ML-r²SCAN+rVV10 with HSE06 band edges predicts that Cu(001) on LaGaO3(120) (orthorhombic perovskite structure) has an electron injection barrier of 2.3 eV.
ML-r²SCAN+rVV10 with HSE06 band edges predicts that Si2N2O (110) (sinoite type) with a Nb (110) overlayer has an electron injection barrier of 3.6 eV.
ML-r²SCAN+rVV10 with HSE06 band edges predicts that ZrSiO4 (100) (zircon type) with a V (110) overlayer has an electron injection barrier of 1.8 eV.
ML-r²SCAN+rVV10 with HSE06 band edges predicts that CuAu(101) on BN(0001) (layered boron nitride structure) has an electron injection barrier of 3.5 eV.
ML-r²SCAN+rVV10 with HSE06 band edges predicts that MgF2 (101) (rutile type) with a Cd (0001) overlayer has an electron injection barrier of 2.6 eV.
ML-r²SCAN+rVV10 with HSE06 band edges gives CeO2 (110) (fluorite type) with an Os (0001) overlayer an electron injection barrier of 0.8 eV.
ML-r²SCAN+rVV10 with HSE06 band edges predicts that SrO (001) (rock salt type) with a Pd (001) overlayer has an electron injection barrier of 2.7 eV.
ML-r²SCAN+rVV10 with HSE06 band edges predicts that TiO2 (001) (anatase structure) with a Cu (001) overlayer has an electron injection barrier of 0.2 eV.